ML estimates for materials that may not exist

Calculations on NiRhAs (Pnma) with ML-DFT-r2SCAN yield a volume per atom of 12.9 Å^3/atom.
Calculations on K2 Na2 O4 Zr1 (C2/m) with ML-DFT-r2SCAN yield a volume per atom of 16.5 Å^3/atom.
With ML-r²SCAN+rVV10, we obtain for Al2 Ra1 Se2 Te4 Zr1 (Pnma) a volume per atom of 31.8 Å^3/atom.
With ML-r²SCAN+rVV10, we obtain for Al2MoO6 (P42/mnm) a volume per atom of 9.46 Å^3/atom.